Learned estimates of DFT results for possibly hypothetical materials.

1. a-Al₀.₃₆Hf₀.₂₅Y₀.₂₄Ti₀.₁₅O₁.₇: ML-r2SCAN+rVV10 (remark: a learned potential made the glass) Young's modulus E 135 GPa
2. a-Se₀.₅₅Ge₀.₂₉Te₀.₁₆: ML-r2SCAN+rVV10 (remark: a learned potential made the glass) Young's modulus E 15.8 GPa
3. a-Al₀.₄₃B₀.₃₅Ca₀.₁₈Si₀.₀₄O₁.₄₃: ML-r2SCAN+rVV10 (remark: a learned potential made the glass) Young's modulus E 78 GPa
4. a-Te₀.₄₃As₀.₃₇Ge₀.₂: ML-r2SCAN+rVV10 (remark: a learned potential made the glass) Young's modulus E 22.9 GPa
5. amorphous Te72La17Mg6Ge5 oxide: ML-r2SCAN+rVV10 (remark: a learned potential made the glass) Young's modulus E 46.8 GPa
6. amorphous Ta43Nb33Te24 oxide: ML-r2SCAN+rVV10 (remark: a learned potential made the glass) Young's modulus E 72 GPa
7. amorphous Ta90Sr10 oxide: ML-r2SCAN+rVV10 (remark: a learned potential made the glass) Young's modulus E 87 GPa
8. amorphous O68Y27Ta5: ML-r²SCAN (remark: a learned potential made the glass; the modulus is about 15% above a fully relaxed glass's) Young's modulus E 111 GPa